crystal  symmetry  system  theory  remark  result
HgCs  I4$_1$/a  -  ML-PBEsol  -  bulk resistivity at room temperature 76 uOhm cm
a-Si–Al–La–O–N (25.1 at.% Si, 12 at.% Al, 1.5 at.% La, 42.9 at.% O and 18.4 at.% N)  -  -  ML-r2SCAN  a learned potential made the glass  formation energy E$_f$ -2.38 eV per atom
Y$_8$Si$_7$CO$_{28}$  Cm  -  ML-r²SCAN+rVV10  -  hole effective mass m$_h$* 8.7 m_0
PtHf$_2$As  P2$_1$/m  -  ML-r2SCAN  -  formation energy -1.09 eV per atom
Tm  I4/mmm  dilute Ir solute  ML-r2SCAN  -  enthalpy of dissolution of the solute from its elemental form -1.23 eV
SrNaGe  P63mc  (10-10) surface  ML-r2SCAN  -  E$_{surf}$ 0.51 J m⁻²
V$_3$SiB$_5$  Cmcm  (010) surface  ML-r2SCAN  -  adsorption energy E$_{ads}$ of O at the r2SCAN level -0.37 eV
amorphous SiO2/HfO2 with an oxide layer of 75% Dy and 25% Nd  -  -  ML-r2SCAN  a learned potential made the glass; this method failed a lab check; the HfO2 is largely crystalline  ΔVt -0.440 V